Approximate values from a learned model for real and hypothetical materials (not first-principles results)

ML-PBEsol+U gives WMo2Se8 in P-1 a static dielectric constant of 13.0.

ML-r²SCAN and HSE06 gives Fe2Ba2NaN3 in No. 79 a static dielectric constant of 16.8.

ML-r²SCAN and r²SCAN+rVV10 gives Cs3B3Te2S4 in No. 40 a static dielectric constant of 5.71.

ML-r²SCAN+U+rVV10 and HSE06 predicts that CdBr2 in C2/m has a static dielectric constant of 7.6.

ML-HSE06 hybrid DFT gives CuBaF4 in No. 140 a static dielectric constant of 7.5.

ML-r²SCAN+U, with HSE06's ε∞ gives Mo3CrS4O16 in No. 7 a static dielectric constant of 7.3.

ML-r²SCAN and r²SCAN+rVV10 predicts that W2Si3As3Se4 in No. 174 has a static dielectric constant of 10.3.

ML-r²SCAN and r²SCAN+rVV10 predicts that WMo2S6 in P3m1 has a static dielectric constant of 10.9.

ML-r2SCAN meta-GGA predicts that WSc2N4 in No. 164 has a static dielectric constant of 17.8.

ML-r2SCAN meta-GGA gives Lu2DyP3O12 in No. 4 a static dielectric constant of 8.8.

ML-r²SCAN+rVV10 gives Ga4SbP3 in No. 12 a static dielectric constant of 13.3.

ML-r²SCAN and r²SCAN+rVV10 predicts that InWO3Cl in No. 14 has a static dielectric constant of 22.5.

ML-r²SCAN+U and HSE06 predicts that ReFe2O6 in No. 136 has a static dielectric constant of 33.9.

ML-r²SCANh predicts that K3B5O10H2 in No. 43 has a static dielectric constant of 5.51.

ML-r²SCAN+U and HSE06 gives W2Al2O7 in No. 15 a static dielectric constant of 12.6.

ML-r²SCAN, with HSE06's ε∞ gives VHfO3 in No. 2 a static dielectric constant of 13.7.

ML-HSE06 hybrid DFT gives TiBi2O5 in No. 36 a static dielectric constant of 32.5.

ML-r²SCANh predicts that Ti2ZrMg3N6 in No. 9 has a static dielectric constant of 76.

ML-r2SCAN meta-GGA predicts that Ca4BaTe5 in No. 12 has a static dielectric constant of 12.0.

ML-r2SCAN meta-GGA predicts that NdKO2 in No. 9 has a static dielectric constant of 15.8.

ML-HSE06 hybrid DFT gives CaHfTa2O8 in C2/c a static dielectric constant of 18.0.

ML-r²SCAN+U and HSE06 gives ScMg2SeO6 in No. 14 a static dielectric constant of 20.4.

ML-HSE06 hybrid DFT gives BiBO3 in No. 14 a static dielectric constant of 17.7.

ML-r²SCAN+U+rVV10 and HSE06 predicts that CdCu2B2O6 in No. 14 has a static dielectric constant of 7.7.